Values estimated by a neural network for possibly hypothetical materials.

When monoclinic LiSrGeAlS<sub>4</sub> [No. 7] is calculated with ML-r²SCAN, the static dielectric constant is 12.